Properties predicted by machine learning for real and hypothetical materials (not simulated directly)

When monoclinic aluminum nickel scandium oxide Al2NiScO6 (space group No. 15) is calculated with ML-HSE, the refractive index anisotropy (Δn) is 0.23. When orthorhombic strontium erbium tantalum nitride Sr2ErTaN4 (space group No. 31) is calculated with ML-r²SCAN, the refractive index anisotropy (Δn) is 0.09. When monoclinic U3Mn4TeO16 (space group No. 15) is calculated with ML-HSE06, on the structure from r2SCAN+U, of the electrons alone, at long wavelengths, the refractive index anisotropy (Δn) is 0.27. When triclinic Na4NiSeO6 (space group No. 2) is calculated with ML-r2SCAN+U and HSE06, the refractive index anisotropy (Δn) is 0.10. We ran ML-HSE on monoclinic CaP3O5 (space group No. 11) and found that its refractive index anisotropy (Δn) is 0.24. We ran ML-HSE on triclinic strontium tin selenide Sr3Sn2Se5 (space group No. 2) and found that its refractive index anisotropy (Δn) is 0.36. When monoclinic MoNF4 (space group No. 14) is calculated with ML-r2SCAN and r2SCAN+rVV10, the refractive index anisotropy (Δn) is 0.09. We ran ML-HSE on triclinic C15H16N2O3 (space group No. 2) and found that its refractive index anisotropy (Δn) is 0.34. When trigonal ordered Bi2Se0.5S2.5 (space group No. 149) is calculated with ML-HSE, the refractive index anisotropy (Δn) is 0.60. We ran ML-HSE on tetragonal ordered CdSe0.2S0.8 (space group No. 119) and found that its refractive index anisotropy (Δn) is 0.00. We ran ML-HSE on monoclinic Li4CrB3F15 (space group No. 15) and found that its refractive index anisotropy (Δn) is 0.01. We ran ML-r2SCAN and r2SCAN+rVV10 on BaAg2PbSeO3 (space group P21) and found that its refractive index anisotropy (Δn) is 0.13. We ran ML-HSE on orthorhombic magnesium lutetium copper telluride MgLuCuTe3 (space group No. 63) and found that its refractive index anisotropy (Δn) is 0.16. When orthorhombic scandium gallium oxide ScGaO2 (space group No. 61) is calculated with ML-r2SCAN, of the electrons alone, at long wavelengths, the refractive index anisotropy (Δn) is 0.43. We ran ML-HSE on GeF4 (space group I4/mmm) and found that its refractive index anisotropy (Δn) is 0.05. When rhombohedral K2Ca2(TiO3)3 (space group No. 146) is calculated with ML-r²SCAN, the refractive index anisotropy (Δn) is 0.19. We ran ML-r2SCAN and r2SCAN+rVV10 on K3NO4 (space group Pnma) and found that its refractive index anisotropy (Δn) is 0.00. When InSiS3 (space group C2/m) is calculated with ML-HSE, the refractive index anisotropy (Δn) is 0.26. We ran ML-r²SCAN on tetragonal yttrium gallium nitride YGaN2 (space group No. 122) and found that its refractive index anisotropy (Δn) is 0.10. When monoclinic cesium mercury palladium bromide Cs2Hg2PdBr8 (space group No. 12) is calculated with ML-HSE, the refractive index anisotropy (Δn) is 0.23. We ran ML-r2SCAN+U and HSE06 on ZnTiIn2O6 (space group C2/c) and found that its refractive index anisotropy (Δn) is 0.10. When monoclinic strontium aluminum oxide SrAl6O10 (space group No. 8) is calculated with ML-r²SCAN, the refractive index anisotropy (Δn) is 0.01. We ran ML-HSE on tetragonal SrYAgTe2Se (space group No. 81) and found that its refractive index anisotropy (Δn) is 0.07. We ran ML-r²SCAN on tetragonal TiTeO4 (space group No. 109) and found that its refractive index anisotropy (Δn) is 0.20. When La2EuO4(CN2) (space group P21/c) is calculated with ML-r²SCAN, the refractive index anisotropy (Δn) is 0.16. When monoclinic calcium manganese aluminum hydride CaMn4Al2H15 (space group No. 9) is calculated with ML-HSE, the refractive index anisotropy (Δn) is 0.17. We ran ML-HSE on triclinic barium yttrium uranium oxide Ba3Y2UO9 (space group No. 2) and found that its refractive index anisotropy (Δn) is 0.02. When rhombohedral P2Se2S (space group No. 166) is calculated with ML-HSE06+D3, of the electrons alone, at long wavelengths, the refractive index anisotropy (Δn) is 1.74. When monoclinic SrSbF7 (space group No. 11) is calculated with ML-r2SCAN0, of the electrons alone, at long wavelengths, the refractive index anisotropy (Δn) is 0.02. When beta-sodium monouranate (space group No. 61) is calculated with ML-HSE, the refractive index anisotropy (Δn) is 0.05. We ran ML-r2SCAN, of the electrons alone, at long wavelengths on orthorhombic ordered Ba0.5Sr0.5ZrSeO5 (space group No. 61) and found that its refractive index anisotropy (Δn) is 0.07. When As2S3 (space group C2/m) is calculated with ML-HSE, the refractive index anisotropy (Δn) is 1.15.